These calculated values have been blurred a little, so none is exact

wurtzite ZnO (P63mc), Cu on Zn's site next to a vacancy of O by approximate HSE06 → transition level above valence band (+2/+1) 1.9 eV
A-La2O3, substitutional hafnium impurity at the lanthanum site adjacent to a substitutional nitrogen impurity at the oxygen site by approximate HSE06 (remark: the host may rearrange around Hf_La–N_O(+6); Hf_La–N_O(+6) may not be converged; Hf_La–N_O(+5) may not be converged) → transition level above valence band (+6/+5) 0.7 eV
cubic Sc2O3 (#206), substitutional magnesium impurity at the scandium site adjacent to a substitutional magnesium impurity at the scandium site by approximate HSE06 (remark: the host may rearrange around Mg_Sc–Mg_Sc(+2); the host may rearrange around Mg_Sc–Mg_Sc(+1)) → transition level above valence band (+2/+1) -0.08 eV
monoclinic HfO2 (P21/c), Ba on Hf's site next to a vacancy of O by approximate HSE06 → transition level above valence band (-2/-3) 5.82 eV
3C-SiC (#216), substitutional aluminum impurity at the silicon site adjacent to a vacancy on the carbon sublattice by approximate HSE06 → transition level above valence band (+1/0) 1.99 eV
β-Ga2O3 (C2/m), Ge on Ga's site next to a vacancy of Ga by approximate HSE06 → transition level above valence band (0/-2) 1 eV
rhombohedral LaAlO3 (R-3c), Hf on Al's site next to a vacancy of La by approximate HSE06 (remark: the host may rearrange around Hf_Al–v_La(+2); a lower state of Hf_Al–v_La(+2) may be missing; the host may rearrange around Hf_Al–v_La(0)) → transition level above valence band (+2/0) 0.36 eV
α-quartz SiO2 (P3221), Al on Si's site next to B on Si's site by approximate HSE06 (remark: the host may rearrange around Al_Si–B_Si(0)) → transition level above valence band (0/-1) 1.44 eV
alpha-Al2O3 (R-3c), Ga on Al's site next to interstitial H by approximate HSE06 (remark: some electrons of Ga_Al–H_i(-2) may be the host's own; Ga_Al–H_i(-3) has rearranged away from the named sites; some electrons of Ga_Al–H_i(-3) may be the host's own) → transition level above valence band (-2/-3) 7.83 eV
beta-Si3N4, substitutional hafnium impurity at the silicon site adjacent to antisite silicon on the nitrogen sublattice by approximate HSE06 (remark: some electrons of Hf_Si–Si_N(-3) may be the host's own) → transition level above valence band (-2/-3) 4.77 eV